These calculated values have been blurred a little, so none is exact

compound & space group & case & functional & remark & result \\
\hline
HfO2 & Pca21 & Al on Hf's site next to Ta on Hf's site & approximate HSE06 & - & (+/0) charge transition level above the VBM 0.57 eV \\
diamond cubic elemental silicon & - & complex formed by a native silicon interstitial and a substitutional indium dopant & approximate HSE06 & at or just beyond a band edge in HSE06 & (0/-) charge transition level above the VBM 0.88 eV \\
zinc-blende ZnSe & F$\bar{4}$3m & complex formed by the zinc vacancy and the zinc vacancy & approximate HSE06 & v_Zn–v_Zn can rearrange into a lower defect & (3-/4-) charge transition level above the VBM 2.28 eV \\
beta-trisilicon tetranitride & P6$_{3}$/m & complex formed by the nitrogen vacancy and a titanium-for-silicon substitution & approximate HSE06 & - & (-/2-) charge transition level above the VBM 3.81 eV \\
α-quartz SiO2 & P3221 & Ge on Si's site next to interstitial H & approximate HSE06 & - & (+/-) charge transition level above the VBM 5.05 eV \\
InGaZnO4 & P2/m & W on In's site next to interstitial H, an ordered alloy & approximate HSE06 & at or just beyond a band edge in HSE06 & (2+/+) charge transition level above the VBM 3.34 eV \\
cubic yttrium(III) oxide & Ia$\bar{3}$ & complex formed by a fluorine-for-oxygen substitution and a fluorine-for-oxygen substitution & approximate HSE06 & - & (0/-) charge transition level above the VBM 4.98 eV \\
alpha-aluminium oxide & R$\bar{3}$c & complex formed by a native oxygen interstitial and a chlorine-for-oxygen substitution & approximate HSE06 & - & (+/-) charge transition level above the VBM 3.94 eV \\
bixbyite scandium(III) oxide & - & complex formed by a silicon-for-scandium substitution and a nitrogen-for-oxygen substitution & approximate HSE06 & - & (5+/4+) charge transition level above the VBM 0.49 eV \\
h-BN & P63/mmc & C on N's site next to a vacancy of B & approximate HSE06 & C_N–v_B(+1) can rearrange into a lower defect; C_N–v_B can rearrange into a lower defect & (+/-) charge transition level above the VBM 2.1 eV \\
B1 magnesium monoxide & - & complex formed by a titanium-for-magnesium substitution and a fluorine-for-oxygen substitution & approximate HSE06 & at or just beyond a band edge in HSE06 & (0/-) charge transition level above the VBM 6.65 eV \\
bixbyite indium sesquioxide & - & nitrogen-for-oxygen substitution & approximate HSE06 & - & (4+/3+) charge transition level above the VBM 1.41 eV \\